crystal & symmetry & theory & result \\
\hline
tetragonal Cu$_2$TaTi$_3$ & #123 & ML-r2SCAN & plasma frequency ω$_p$ 3.70 eV \\
Sr2GaGe6 & C2/m & ML-r2SCAN & plasma frequency ω$_p$ 2.61 eV \\
tetragonal Mg$_4$SrY$_3$ & #123 & ML-r2SCAN & plasma frequency ω$_p$ 3.13 eV \\
tetragonal Ag$_3$F$_2$ & #139 & ML-r2SCAN & plasma frequency ω$_p$ 4.15 eV \\
rhombohedral OPt$_6$Sc$_5$ & #166 & ML-r2SCAN & plasma frequency ω$_p$ 3.89 eV \\
monoclinic Pt$_2$Rh$_5$ & #12 & ML-r2SCAN & plasma frequency ω$_p$ 7.54 eV \\
YbCrCo3P6 & P3m1 & ML-r2SCAN & plasma frequency ω$_p$ 2.17 eV \\
Cu5Ga & R32 & ML-r2SCAN & plasma frequency ω$_p$ 7.77 eV \\
NbRu & P4/mmm & ML-r2SCAN & plasma frequency ω$_p$ 6.93 eV \\
rhombohedral AlOsTa$_2$ & #146 & ML-r2SCAN & plasma frequency ω$_p$ 2.14 eV \\
GeCo6Sn & P4/mmm & ML-r2SCAN & plasma frequency ω$_p$ 5.21 eV \\
Y4GeAs2 & I-42d & ML-r2SCAN & plasma frequency ω$_p$ 1.84 eV \\
tetragonal La$_2$STiZr$_4$ & #119 & ML-r2SCAN & plasma frequency ω$_p$ 2.60 eV \\
tetragonal AlCr$_2$Cu$_4$Ir$_3$ & #99 & ML-r2SCAN & plasma frequency ω$_p$ 2.88 eV \\
tetragonal Hf$_2$PdV & #123 & ML-r2SCAN & plasma frequency ω$_p$ 3.01 eV \\
rhombohedral CaPtSrZn & #160 & ML-r2SCAN+rVV10 & plasma frequency ω$_p$ 3.92 eV \\
monoclinic Hf$_4$La$_3$Sb$_7$ & #12 & ML-r2SCAN & plasma frequency ω$_p$ 2.95 eV \\
LaMnZn10 & Pmmm & ML-r2SCAN & plasma frequency ω$_p$ 3.69 eV \\
In5BiSe & C2/m & ML-r2SCAN+rVV10 & plasma frequency ω$_p$ 4.84 eV \\
tetragonal Mg$_3$PtSr$_2$Y$_2$ & #123 & ML-r2SCAN & plasma frequency ω$_p$ 3.33 eV \\
monoclinic Au$_4$Hf$_{15}$Ni$_3$Sb$_2$Sn$_9$ & #8 & ML-r2SCAN & plasma frequency ω$_p$ 1.91 eV \\
tetragonal In$_2$SbTe & #123 & ML-r2SCAN & plasma frequency ω$_p$ 6.13 eV \\
hexagonal In$_4$Ni$_8$TaTe$_8$ & #194 & ML-r2SCAN+rVV10 & plasma frequency ω$_p$ 2.10 eV \\
trigonal As$_2$Ni$_2$Ti & #164 & ML-r2SCAN+rVV10 & plasma frequency ω$_p$ 3.88 eV \\
La2YSc4 & Immm & ML-r2SCAN & plasma frequency ω$_p$ 2.26 eV \\
orthorhombic Fe$_4$Sn$_6$Sr & #42 & ML-r2SCAN & plasma frequency ω$_p$ 2.15 eV \\
Y5InGa6Au7 & Cmmm & ML-r2SCAN & plasma frequency ω$_p$ 3.95 eV \\
orthorhombic Fe$_2$RhSn$_2$TcY$_6$Zr & #65 & ML-r2SCAN & plasma frequency ω$_p$ 2.37 eV \\
rhombohedral Fe$_8$Hf$_3$Nb & #160 & ML-r2SCAN & plasma frequency ω$_p$ 3.34 eV \\
tetragonal Bi$_2$Nb$_5$O$_4$ & #139 & ML-r2SCAN+rVV10, from the Fermi surface & mean free-carrier plasma frequency ω$_{pl}$ 3.25 eV \\
rhombohedral Al$_4$CaPt & #166 & ML-r2SCAN, from the Fermi surface & mean free-carrier plasma frequency ω$_{pl}$ 4.58 eV \\
orthorhombic GaIr$_2$Sc$_2$ & #71 & ML-r2SCAN & plasma frequency ω$_p$ 4.06 eV \\